Q: What does ML-r2SCAN+rVV10 give for a PbS(111)/body-centered cubic W(111) stack?
A: The shortest interfacial contact distance is 2.39 Å.

Q: What does ML-r2SCAN+rVV10 give for a Na$_{3}$As(0001)/InS(010) stack?
A: The shortest interfacial contact distance is 2.62 Å.

Q: What does ML-r2SCAN+rVV10 give for C2/m Al2O3(100) on P-4m2 Si3Ge(112) [diamond structure (110)]?
A: The shortest interfacial contact distance is 1.99 Å.

Q: What does ML-r2SCAN+rVV10 give for a HfW$_{2}$(100)/monoclinic BiVO$_{4}$(010) stack, coincidence cell 3?
A: The shortest interfacial contact distance is 1.99 Å.

Q: What does ML-r2SCAN+rVV10 give for a GaP(110)/Ba$_{2}$ZrO$_{4}$(001) stack?
A: The shortest interfacial contact distance is 1.82 Å.

Q: What does ML-r2SCAN+rVV10 give for a Rh(110)/WSe$_{2}$(0001) stack?
A: The shortest interfacial contact distance is 2.47 Å.

Q: What does ML-r2SCAN+rVV10 give for a Te(10$\bar{1}$0)/MgB$_{7}$(001) stack?
A: The shortest interfacial contact distance is 2.21 Å.

Q: What does ML-r2SCAN+rVV10 give for a Zr(10$\bar{1}$0)/Rb$_{2}$TeCl$_{6}$(100) stack, coincidence cell 2?
A: The shortest interfacial contact distance is 2.50 Å.

Task: estimate the ML-r2SCAN+rVV10 result for Fd-3m Ca2Nb2O7(110) on Fd-3m Si(100).
Answer: shortest interfacial contact distance 1.67 Å

Task: estimate the ML-r2SCAN+rVV10 result for a MnAl(201)/Na$_{2}$PtO$_{2}$(001) stack.
Answer: shortest interfacial contact distance 2.12 Å

Task: estimate the ML-r2SCAN+rVV10 result for an YCuO$_{2}$(10$\bar{1}$0)/cubic ZnS(100) stack.
Answer: shortest interfacial contact distance 1.98 Å

Q: What does ML-r2SCAN+rVV10 give for a Ho(0001)/HfGeTe$_{4}$(010) stack?
A: The shortest interfacial contact distance is 2.90 Å.

Q: What does ML-r2SCAN+rVV10 give for a Zr$_{5}$Al$_{3}$C(10$\bar{1}$0)/Cu$_{2}$HgSiS$_{4}$(110) stack?
A: The shortest interfacial contact distance is 2.30 Å.

Task: estimate the ML-r2SCAN+rVV10 result for an Ir(100)/RuAl$_{2}$(111) stack.
Answer: shortest interfacial contact distance 2.44 Å

Task: estimate the ML-r2SCAN+rVV10 result for Pnma SrV2O6(001) on F-43m GaSb(110).
Answer: shortest interfacial contact distance 1.96 Å

Q: What does ML-r2SCAN+rVV10 give for a Nb$_{3}$Si$_{2}$(111)/hexagonal NbN(10$\bar{1}$0) stack?
A: The shortest interfacial contact distance is 1.88 Å.